Estimates for ideal, clean interfaces

film of Pt<sub>3</sub>Sn(111) on B-terminated MgB<sub>2</sub>(0001); ML-estimated r2SCAN+rVV10 (remark: this method has passed no lab check, and failed one on pairs that react); work of separation 3.42 J/m^2
Au(111) on Ti2N(110) (anti-rutile structure); ML-estimated r2SCAN+rVV10 (remark: this method has passed no lab check, and failed one on pairs that react); work of separation 3.34 J/m^2
PtAl(110)/SiGe(110) stack; ML-estimated r2SCAN+rVV10 (remark: this method failed a lab check: work of separation); work of separation 2.71 J/m^2
TbZn(111)/HgI<sub>2</sub>(001) stack; ML-estimated r2SCAN+rVV10 (remark: this method failed a lab check: work of separation); work of separation 2.58 J/m^2